Approximate values: calculated results with some random noise added.

The approximate DFT (r2SCAN) solute-vacancy binding energy (positive if they attract) for vacancy-mediated Al diffusion on the Nb sublattice in niobium (Nb) is about 0.34 eV.
Here the binding energy (positive if they attract) (H_i(-1) + H_i(+1) → H_i–H_i(0)) for a H–H defect pair (H_i–H_i) in sinoite (disilicon dinitride oxide) is given by approximate PBE0 as 3.1 eV.
Applied to crystalline Cr on amorphous Al2O3 with 7 O/nm² between them (remark: a learned potential made the glass), approximate DFT (r2SCAN) gives the unrelaxed work of separation as 1.36 J/m².
Property: migration barrier (in all three dimensions); system: Ag_i migration in cubic carbon (C) (No. 227, diamond-cubic, singly positive); approximate DFT (r2SCAN) value: about 4.57 eV.
For a system consisting of Be migration by the vacancy mechanism in La2O3 (P-3m1, hexagonal, on La's site, paired with a vacancy of La, charge -4) (remark: The guest and the vacancy have formal charges of one sign, so they may repel, and be kept together only by the definition), the approximate DFT (r2SCAN) upper bound on the migration barrier (in all three dimensions) is about 1.33 eV.
Within the approximate hybrid DFT (HSE06) approximation, the transition level above valence band (+1/-1) for C on Al's site next to Ga on Al's site in alpha-Al2O3 (R-3c) (remark: C_Al–Ga_Al(-1) has rearranged away from the named sites) takes the value about 5.42 eV.
The short answer is that the approximate DFT (r2SCAN) free energy of segregation to grain boundaries for tungsten containing dissolved antimony at 400 kelvin is about -1.69 eV.
According to approximate hybrid DFT (HSE06), the metastable transition level above valence band (+4/+3) for C on O's site next to Sc on Hf's site in HfZrO4 (Pc, an ordered alloy) (remark: the host may rearrange around C_O–Sc_Hf(+3)) equals 1.9 eV.
Entry for a film of MgSiN2(100) on SrAu2O4(100): approximate r²SCAN+rVV10 with HSE06 band edges conduction offset (film less substrate) = 3.2 eV.
Going by approximate r²SCAN+rVV10 with HSE06 band edges, the electron barrier for Pm-3m YAg(110) on P4/nmm WO3(001) (remark: this method failed a lab check: a barrier's change between two metals on one substrate) should be about -1.07 eV.
Within the approximate hybrid DFT (HSE06) approximation, the binding energy (positive if they attract) (between neutral defects) for a Li–Li defect pair (Li_Ga–Li_Ga) in gallium nitride (GaN) (remark: the host may rearrange around Li_Ga–Li_Ga(0)) takes the value 1.6 eV.
Question: For a La–vacancy defect pair (La_Al–V_O) in alpha-aluminum oxide (No. 167), what is the transition level below conduction band (+1/0) in approximate hybrid DFT (HSE06)? Answer: about 3.59 eV.
In the case of CdZnTe2(100) [zincblende (110)] on a BaAgSb(10-10) substrate, the work of separation from approximate r²SCAN+rVV10 is 0.72 J/m².
What does approximate DFT (r2SCAN) give for the segregation energy (from the interior of Ge) of the GaAs/Ge(110) heterojunction with Cl incorporated interstitially at the interface (1.46×10¹⁴ per cm²)? -0.42 eV.
The approximate r²SCAN (VASP, relaxed) prediction for the segregation energy from the bulk of a substitutional gallium impurity at the a-Ti0.62(Si,Ge)0.38-on-Si0.5Ge0.5 contact (sample 1, atomic plane 4, Si site 1, first shell of 2 Ge and 2 Si) is about -0.34 eV.
The predicted segregation energy (from the interior of Ge) for the Li interstitial at the interface between Ge and the Si(111) substrate (1.95×10¹⁴ per cm²), using approximate DFT (r2SCAN), is about -0.1 eV.
We consider a Σ7(123) grain boundary in Ir, second form, with Si in hole 3, for which the approximate DFT (r2SCAN) segregation energy per defect is -2.32 eV.
Within approximate hybrid DFT (HSE06), the transition level below conduction band (0/-1) for a S–F defect pair (S_C–F_i) in 4H-silicon carbide (No. 186) comes to -0.31 eV.
